Rough figures, taken from calculations and perturbed at random

ferroelectric orthorhombic hafnium dioxide, complex formed by tantalum on the hafnium site and yttrium on the hafnium site
functional: approximate DFT-HSE06
remark: some electrons of Ta_Hf–Y_Hf(-5) may be the host's own; Ta_Hf–Y_Hf(-5) may not be converged; some electrons of Ta_Hf–Y_Hf(-6) may be the host's own; Ta_Hf–Y_Hf(-6) may not be converged
transition level above valence band (-5/-6): 5.65 eV

HZO in No. 7, complex formed by aluminum on the hafnium site and tungsten on the hafnium site, ordered alloy phase
functional: approximate DFT-HSE06
remark: some electrons of Al_Hf–W_Hf(-4) may be the host's own; Al_Hf–W_Hf(-4) may not be converged; some electrons of Al_Hf–W_Hf(-5) may be the host's own; Al_Hf–W_Hf(-5) may not be converged
transition level above valence band (-4/-5): 4.89 eV